These calculated values have been blurred a little, so none is exact.

The entry for orthorhombic Ag₂GeS₃(100) with an orthorhombic TiP₂S₆(110) overlayer records the approximate r2SCAN+rVV10 with HSE06 band edges valence band offset Ev(TiP₂S₆) − Ev(Ag₂GeS₃) as -1.2 eV.
The approximate r2SCAN (Ansatz, on VASP's structure) electron SBH shift for B for Si in plane 2 (site 2, with 1 Ti and 4 Si as neighbours) at a contact of amorphous Ti0.50Si0.50 on Si, sample 26 is 0.2 eV.
Modelling wurtzite-stannite Cu₂MgSiSe₄(010) with a monoclinic Ba₃P₁₄(011) overlayer with approximate r2SCAN+rVV10 with HSE06 band edges, one finds that the conduction band offset Ec(Ba₃P₁₄) − Ec(Cu₂MgSiSe₄) is about 0.10 eV.
Result for the Al-for-Ge substitution in layer 1 of a-Ni₀.₅₀Ge₀.₅₀/Ge interface sample 3 (site 4, NN: 2 Ni + 2 Ge), approximate r2SCAN (VASP, relaxed) level, electron SBH shift: 0.2 eV.
The energy at the Si site in bulk Si₀.₇₅Ge₀.₂₅ relative to the main interface site that approximate DFT-r2SCAN assigns to lead occupying germanium or silicon sites at the interface of silicon grown on (001)-oriented Si₀.₇₅Ge₀.₂₅ (1.66 × 10¹⁴ atoms per square centimeter) (remark: the alloy is an ordered stand-in) is about 0.0 eV.
For the energy at the Ga site in the second atomic layer of GaAs relative to the main interface site for interfacial Mn occupying Al or Ga lattice sites in the Al₀.₅Ga₀.₅As/GaAs(001) heterostructure (1.56 × 10¹⁴ atoms per square centimeter), the approximate DFT-HSE06 value is 0.03 eV.
The table lists the approximate r2SCAN+rVV10 with HSE06 band edges valence band offset Ev(SnS) − Ev(YOI) for a bilayer with YOI on top of SnS (remark: this method failed a lab check: barrier for holes) as about 2.32 eV.
With the approximate DFT-HSE06 functional, the energy of segregation to the interface from within Al₀.₅Ga₀.₅As for interfacial Mn occupying Al or Ga lattice sites in the Al₀.₅Ga₀.₅As/GaAs(001) heterostructure (1.56 × 10¹⁴ atoms per square centimeter) works out to 0.0 eV.
